# Approximate values from a learned model

With ML-r2SCAN, we obtain for Ba3Ga4Sn2 in C2/m an interband ε2 (0.75 eV) of 12.5. Calculations on La2Ni3CuSb4 in P-4m2 with ML-r2SCAN yield an interband ε2 (0.75 eV) of 35.3. Calculations on Ta5N6 in C2/m with ML-r2SCAN yield an interband ε2 (0.75 eV) of 34.8. With ML-r²SCAN+rVV10, we obtain for CuCoSe4 in P2/m an interband ε2 (0.75 eV) of 20.6. Calculations on Ba2Ce5AlSi5 in Pmmm with ML-r2SCAN yield an interband ε2 (0.75 eV) of 24.4. With ML-r2SCAN, we obtain for SrPt4Zn8 in I4/mmm an interband ε2 (0.75 eV) of 48.3. With ML-r2SCAN, we obtain for BaZn8Ga3Au2 in Pm an interband ε2 (0.75 eV) of 66. Calculations on NdNiGe3 in Cmmm with ML-r2SCAN yield an interband ε2 (0.75 eV) of 26.8. With ML-r2SCAN, we obtain for HgSc2Se3 in Immm an interband ε2 (0.75 eV) of 2.50. With ML-r2SCAN, we obtain for Y2PdPtIn4 in Amm2 an interband ε2 (0.75 eV) of 28.3. With ML-r2SCAN, we obtain for ScCrSi4 in C2/m an interband ε2 (0.75 eV) of 28.6. With ML-r2SCAN, we obtain for MnPd8Te2 in I422 an interband ε2 (0.75 eV) of 50.9. With ML-r2SCAN, we obtain for Sr2Rh3MnAg4 in P-4m2 an interband ε2 (0.75 eV) of 39.4. Calculations on BaCa2SrPt in R3c with ML-r2SCAN yield an interband ε2 (0.75 eV) of 38.6. With ML-r2SCAN, we obtain for RhNiCu in I4mm an interband ε2 (0.75 eV) of 76. Calculations on YNi4B in P6/mmm with ML-r2SCAN yield an interband ε2 (0.75 eV) of 59. With ML-r2SCAN, we obtain for Ni8Pt2Cu in C2/m an interband ε2 (0.75 eV) of 67. With ML-r2SCAN, we obtain for Hf2CBi in P63/mmc an interband ε2 (0.75 eV) of 31.6. Calculations on ScTi2Li in P63cm with ML-r2SCAN yield an interband ε2 (0.75 eV) of 49.2. Calculations on YTaPt4Al2 in R-3m with ML-r2SCAN yield an interband ε2 (0.75 eV) of 37.6. Calculations on La2Ir4ZnGa3 in P-4m2 with ML-r2SCAN yield an interband ε2 (0.75 eV) of 34.1. With ML-r2SCAN, we obtain for Au2Si5 in I4/mmm an interband ε2 (0.75 eV) of 39.4. With ML-r2SCAN, we obtain for Y3Rh2Ag in P4/mmm an interband ε2 (0.75 eV) of 38.8. With ML-r2SCAN, we obtain for Cs2BaLaZn2Ag4 in P4mm an interband ε2 (0.75 eV) of 34.1.